Predictions of a model fitted to DFT for materials that may not exist (not first-principles results)

[ML-r2SCAN+rVV10 with HSE06 band edges] Pm-3m RbAu(110) on F-43m AlAs(110): valence offset (film less substrate) = 0.4 eV
[ML-r2SCAN+rVV10 with HSE06 band edges] Fd-3m MgAl2O4(111) on P2/c InTaO4(010): valence offset (film less substrate) = 0.7 eV
[ML-r2SCAN+rVV10 with HSE06 band edges] R-3m Bi2Te2Se(0001) on P43212 SiO2(001): valence offset (film less substrate) = 3.4 eV
[ML-r2SCAN+rVV10 with HSE06 band edges] CuAlO₂(112̄0) (R3̄m)/NaErS₂(0001) (R3̄m) interface (remark: 4f levels left out): valence offset (film less substrate) = -0.8 eV
[ML-r2SCAN+rVV10 with HSE06 band edges] F-43m LuNiSb(110) on P42/mnm CoF2(100): valence offset (film less substrate) = 3.0 eV
[ML-r2SCAN+rVV10 with HSE06 band edges] MgCN₂(011̄2) (R3̄m)/Al₂O₃(011̄2) (R3̄c) interface, fit 3: valence offset (film less substrate) = 1.3 eV
[ML-r2SCAN+rVV10 with HSE06 band edges] Ba₂SnO₄(001) (I4/mmm)/BeF₂(101̄1) (P3₁21) interface: valence offset (film less substrate) = 5.2 eV
[ML-r2SCAN+rVV10 with HSE06 band edges] R3m MoS2(0001) on P4mm BaTiO3(100), fit 2: valence offset (film less substrate) = 1.5 eV